ML-HSE06 + SOC gives the junction between In₀.₅₆₂₅Al₀.₄₃₇₅As₀.₈₇₅Sb₀.₁₂₅ and In₀.₃₁₂₅Al₀.₁₈₇₅Ga₀.₅As₀.₅₆₂₅P₀.₄₃₇₅ on InAs(110) (remark: this method failed a lab check) a hole barrier from In₀.₅₆₂₅Al₀.₄₃₇₅As₀.₈₇₅Sb₀.₁₂₅ into In₀.₃₁₂₅Al₀.₁₈₇₅Ga₀.₅As₀.₅₆₂₅P₀.₄₃₇₅ of -0.04 eV.

ML-r²SCAN+rVV10 with HSE06 band edges predicts that a P-on-S substitution in Gd₂HgS₄ (I-42d) (remark: further charges may be stable) has a (1+/0) level relative to the valence band maximum of 0.92 eV.